Estimates, from a fitted model

For each compound: ML-estimated atomic volume [Å³]; ML-estimated shear modulus [GPa]; ML-estimated heat conductivity [W/(cm K)]; ML-estimated ΔH_f [eV/atom]
RbNa9Ta3SbO14 = 13.82 33.6 0.0110 -2.39
Hg3O2Br2 = 21.7 11.4 0.0079 -0.56
SrEu2CoO5 = 13.42 57 0.0348 -2.89
C4O10P6S3 = 17.20 7.5 0.0405 -1.13
RbCPd2F9 = 15.47 9.2 0.0125 -2.01
AlH3Br3N = 20.7 5.9 0.0111 -0.95
ClMnSe2Bi = 24.8 18.6 0.0097 -0.75
Ca4Si2Cl2O7 = 15.02 41.5 0.0296 -3.30